At the ML-r2SCAN+U level, indium lanthanum iron oxide (InLaFeO₄) (I4mm) shows an ε(0) of 27.7. At the ML-r2SCAN with hybrid band edges level, amorphous Pr0.8B0.2O2.06N0.23 on 4H-SiC (remark: a learned potential made the glass; this method failed a lab check; 4f levels left out) shows a conduction band offset (insulator relative to the semiconductor) of 0.42 eV. At the ML-r2SCAN+rVV10 with HSE06 band edges level, ML PtSe₂ contacted by Zn (0001) (remark: this method failed a lab check) shows a barrier height ΦBn of 0.61 eV. At the ML-DFT (r2SCAN) level, Zn₄SiN₄ (P6₃mc) shows a κL (avg., isotopically pure, 300 K, r2SCAN-BTE) of 6.9 W/(m K). According to ML-hybrid DFT (HSE06), InSbO₃ (Pna2₁) has an estimated band gap of 3.49 eV. At the ML-DFT (r2SCAN) level, Ti₄O₃As (Pm3̄m) shows an intrinsic resistivity at 300 K of 69 μΩ·cm. According to ML-DFT (r2SCAN), SiSn8 (I4/mmm) has a ΔEf of 0.22 eV atom⁻¹. At the ML model of a dielectric-dependent hybrid+SOC level, PbZr0.25Ge0.75O3/YScO3 on SrTiO3(001) (remark: this method failed a lab check) shows a valence band offset (first layer relative to the second layer) of 0.76 eV. According to ML-r2SCAN+rVV10 with HSE06 band edges, the tetragonal AlGaAs₂ (100) [zincblende (110)]/rhombohedral NaScO₂ (101̄4) heterojunction has a valence band offset (film relative to the substrate) of 2.70 eV. At the ML-DFT (r2SCAN) level, GdHS (P6̄m2) shows a hole effective mass mp* of 0.40 m₀. At the ML-DFT (r2SCAN) level, Tm3Au3As4 (I-43d) (at 300 K) shows a lattice thermal conductivity without isotope scattering of 0.96 W/(m K). According to an ML model of the study of adsorption in HSE06 (starting from r2SCAN's structures), the CdAl₂GeN₄(110) surface (Pmn2₁) has a nitrogen adsorption energy calculated with the HSE06 hybrid functional of 2.07 eV.